Machine-learning estimates, not calculations

compound  space group  system  functional  result
zinc-blende InP  F-43m  Sr on In's site next to interstitial Mn  ML-estimated HSE06 hybrid DFT  binding energy of the complex for EF = Ev + Eg/2 (energy released on pairing) 0.8 eV
β-Si3N4  P63/m  Mg on Si's site next to Sc on Si's site  ML-estimated HSE06 hybrid DFT  binding energy of the complex for Mg_{Si}× + Sc_{Si}′ → (Mg_{Si}–Sc_{Si})′ (energy released on pairing) 0.54 eV
C  Fd-3m  Si on C's site next to interstitial C  ML-predicted HSE06 hybrid DFT  binding energy of the complex for Si_{C}× + Cᵢ• → (Si_{C}–Cᵢ)• (energy released on pairing) 1.29 eV
diamond cubic elemental silicon  Fd-3m  Pt–Ca defect pair (Pt_{Si}–Ca_{Si})  estimated HSE06 hybrid DFT  binding energy of the complex for Ca_{Si}× + Pt_{Si}× → (Ca_{Si}–Pt_{Si})× (energy released on pairing) 1.85 eV
4H-SiC  P63mc  B on Si's site next to interstitial vanadium (V, which isn't a vacancy)  surrogate HSE06 hybrid DFT  binding energy of the complex for B_{Si}′ + vanadiumᵢ• → (B_{Si}–vanadiumᵢ)× (energy released on pairing) 1.81 eV
zinc-blende SiGe  F-43m  Ga on Si's site next to interstitial N, an ordered alloy  ML-estimated HSE06 hybrid DFT  binding energy of the complex for Ga_{Si}′ + Nᵢ× → (Ga_{Si}–Nᵢ)′ (energy released on pairing) 0.11 eV
wurtzite aluminium nitride  P6₃mc  vacancy–Si defect pair (V_{Al}–Si_{N})  surrogate HSE06 hybrid DFT  binding energy of the complex for Si_{N}′ + V_{Al}′′ → (Si_{N}–V_{Al})′′′ (energy released on pairing) 1.62 eV
corundum (aluminum(III) oxide)  -  Ni–Si defect pair (Niᵢ–Si_{Al})  ML-HSE06 hybrid DFT  binding energy of the complex for Si_{Al}• + Niᵢ× → (Si_{Al}–Niᵢ)• (energy released on pairing) 0.4 eV
beta-gallium sesquioxide  -  Fe–Cd defect pair (Fe_{Ga}–Cd_{Ga})  estimated HSE06 hybrid DFT  binding energy of the complex for Cd_{Ga}′ + Fe_{Ga}× → (Cd_{Ga}–Fe_{Ga})′ (energy released on pairing) 0.05 eV
monoclinic HfO2  P21/c  interstitial F next to interstitial Li  estimated HSE06 hybrid DFT  binding energy of the complex for Fermi level at the host's own trapped hole's level (energy released on pairing) 0.03 eV
monoclinic ZrO2  P21/c  In on Zr's site next to Te on O's site  surrogate HSE06 hybrid DFT  binding energy of the complex for In_{Zr}′ + Te_{O}•••• → (In_{Zr}–Te_{O})••• (energy released on pairing) 1.66 eV
cubic scandium sesquioxide  Ia-3  Y–Mn defect pair (Y_{Sc}–Mn_{Sc})  ML-HSE06 hybrid DFT  binding energy of the complex for Mn_{Sc}′′ + Y_{Sc}× → (Mn_{Sc}–Y_{Sc})′′ (energy released on pairing) 0.22 eV
2H-MoS2  P63/mmc  La on Mo's site next to Sn on Mo's site  ML-estimated HSE06 hybrid DFT  binding energy of the complex for La_{Mo}× + Sn_{Mo}× → (La_{Mo}–Sn_{Mo})× (energy released on pairing) 0.73 eV
zinc-blende gallium monoarsenide  -  Li–O defect pair (Liᵢ–O_{As})  estimated HSE06 hybrid DFT  binding energy of the complex for O_{As}• + Liᵢ• → (O_{As}–Liᵢ)•• (energy released on pairing) -0.14 eV
zinc-blende ZnS  F-43m  F on S's site next to a vacancy of Zn  ML-HSE06 hybrid DFT  binding energy of the complex for F_{S}• + V_{Zn}′′ → (F_{S}–V_{Zn})′ (energy released on pairing) 1.81 eV
diamond-cubic Ge  Fd-3m  In on Ge's site next to interstitial Mn  surrogate HSE06 hybrid DFT  binding energy of the complex for neutral pair from neutral constituents (energy released on pairing) 1.14 eV
bixbyite yttrium sesquioxide  -  N–Mo defect pair (Nᵢ–Mo_{Y})  ML-estimated HSE06 hybrid DFT  binding energy of the complex for Mo_{Y}••• + Nᵢ• → (Mo_{Y}–Nᵢ)•••• (energy released on pairing) -0.3 eV
disilicon dinitride oxide (Si₂N₂O)  Cmc2₁  vacancy–vacancy defect pair (V_{N}–V_{N})  ML-HSE06 hybrid DFT  binding energy of the complex for V_{N}× + V_{N}• → (V_{N}–V_{N})• (energy released on pairing) 0.82 eV
quartz (silicon(IV) oxide)  P3₂21  Li–As defect pair (Liᵢ–As_{O})  surrogate HSE06 hybrid DFT  binding energy of the complex for p-type limit, EF = Ev (energy released on pairing) -1.24 eV
zinc-blende GaP  F-43m  interstitial Co next to interstitial H  ML-estimated HSE06 hybrid DFT  binding energy of the complex for Coᵢ• + Hᵢ• → (Coᵢ–Hᵢ)•• (energy released on pairing) -0.14 eV
ceria (CeO2)  Fm-3m  Cu on Ce's site next to Ga on Ce's site  surrogate HSE06 hybrid DFT  binding energy of the complex for Cu_{Ce}× + Ga_{Ce}• → (Cu_{Ce}–Ga_{Ce})• (energy released on pairing) 1.09 eV
zinc-blende ZnSe  F-43m  C on Se's site next to a vacancy of Zn  ML-predicted HSE06 hybrid DFT  binding energy of the complex for p-type limit, EF = Ev (energy released on pairing) 2.39 eV
hafnium zirconate (HfZrO₄)  Pc  Fe–W defect pair (Feᵢ–W_{Hf}), atomically ordered alloy  ML-estimated HSE06 hybrid DFT  binding energy of the complex for W_{Hf}•• + Feᵢ•• → (W_{Hf}–Feᵢ)•••• (energy released on pairing) -0.16 eV
hexagonal gallium mononitride  -  vacancy–Re defect pair (V_{Ga}–Re_{Ga})  ML-HSE06 hybrid DFT  binding energy of the complex for Re_{Ga}•• + V_{Ga}× → (Re_{Ga}–V_{Ga})•• (energy released on pairing) 1.51 eV